# Estimates from a network trained on simulations

According to ML-DFT-r2SCAN, the orthorhombic FeC4 (100) surface in Pnnm has a surface energy per unit area of 1.59 J/m². At the ML-r²SCAN with HSE06 band edges level, a Sc5Si3/Si (110) Schottky junction, with interfacial As (remark: this method failed a lab check) shows a ΦBn of 0.21 eV. At the ML-HSE06 + SOC level, the interface of In0.875Al0.125As0.3125P0.6875 with InAlAs (In content 50%), pseudomorphic on GaSb(001) (remark: this method failed a lab check) shows an electron barrier from In0.875Al0.125As0.3125P0.6875 into In0.5Al0.5As of 0.17 eV. According to ML-DFT-HSE06, Ta3N5 in Cmcm has a high-frequency dielectric constant of 8.5.